# Machine-learning estimates (not calculations)

(10-1)-oriented Tm3LaS6 surface (P21/m, monoclinic) | ML-r2SCAN (remark: 4f levels left out) | ionization potential (IP) 6.04 eV